These notes report only estimates from a machine-learned model of what the named methods would give, not calculations or measurements. Some random noise has been added.

According to estimated r²SCAN, the segregation energy per atom (most stable interface position minus a position inside the semiconductor) for aluminum on the Ge sublattice at an interface site in the YIn (relaxed from COD 1539397)/Ge(110) stack (remark: an idealized interface) equals about -0.69 eV.
For Br on O's site next to interstitial Zn in MgO (Fm-3m), we find the estimated HSE binding energy (positive if they attract) (between neutral defects) to be about 0.7 eV.
Within the estimated HSE approximation, the binding energy of the complex (neutral pair from neutral constituents, positive = bound) for a C–Ag defect pair (C_Ge–Ag_Ge) in Ge takes the value about 0.4 eV.
We report the estimated r²SCAN dopant segregation energy (best interface site relative to the semiconductor interior, negative if the interface is preferred) for an interstitial lithium atom at the Pd2Ge/Ge(111) interface (remark: an idealized interface) as -1.4 eV.
As for an overlayer of Ta(110) on C54-structured TiSi2(010) with magnesium at a dose of 7.9e14 cm^-2 at the buried interface (remark: this method has passed no lab check, and failed one on pairs that react), the relaxed interfacial work of separation with estimated r2SCAN+rVV10 comes out at 2.6 J m-2.
Density functional theory with estimated r²SCAN puts the relaxed separation work (lower of the values for leaving the impurity on the film or on the substrate) for W(110) on Ta2B(101) with 0.42 ML of carbon between them (remark: not checked against measurements) at 4.3 J m-2.
For reference, the estimated HSE pairing energy for neutral pair from neutral constituents (positive = bound) for the complex formed by a substitutional Bi impurity at the O site and the vanadium interstitial in zircon (ZrSiO₄) is about 3.4 eV.
Evaluating the relaxed work of adhesion for the Ce(111)/PtCoO2(11-20) boundary decorated with boron at a dose of 1.0e15 cm^-2 (remark: not checked against measurements) with estimated r²SCAN gives 4.1 J m-2.
Method: estimated HSE; property: neutral-state binding energy; structure: a complex of the oxygen-on-S substitution and a single oxygen atom replacing S at nearest-neighbour separation in monolayer MoS2; value: 1.0 eV.
In the case of the (Pt_Ca + Ru_i) complex in cubic calcium fluoride, the binding energy E_b for neutral pair from neutral constituents (isolated defects minus complex) from estimated HSE is 3.3 eV.
The estimated HSE functional places the binding energy of the complex (isolated defects minus complex) for neutral defects for a F substitutional neighboring a S substitutional in Ge at 1.8 eV.
The pair binding energy for neutral pair from neutral constituents (energy released on pairing) that estimated HSE assigns to a zirconium atom occupying a zinc lattice site complexed with the chlorine interstitial in zincblende zinc sulfide (No. 216) is about 4.34 eV.
Applied to Ni2Si(100) coated with Mo(110), with a sheet density of 9.0e14 chlorine atoms per cm² at the boundary (remark: not checked against measurements), estimated r²SCAN gives the relaxed separation work as 0.3 J m-2.
[estimated r2SCAN+rVV10] The film-substrate work of separation (including relaxation, with the impurity remaining on the surface where it is more stable) for the In(101)/YAlO3(100) boundary decorated with 0.55 ML of carbon (remark: this method failed a lab check: a work of adhesion's change between two substrates) is 0.7 J m-2.
With estimated r²SCAN, the work of separation for Sb(0001) deposited over 3.6 silicon atoms per square nanometre on WO2(111) (remark: not checked against measurements) is about 0.7 J m-2.
Question: For a C atom occupying an O lattice site complexed with Zr at an interstitial site in cuprite (cuprous oxide), what is the binding energy of the complex (positive = bound) for neutral pair from neutral constituents in estimated HSE? Answer: about 2.1 eV.
The estimated r²SCAN prediction for the relaxed separation work of the Mo(110)/Ti-terminated TiB2(0001) interface after the addition of hydrogen at a coverage of 0.89 ML (remark: not checked against measurements) is 3.50 J m-2.
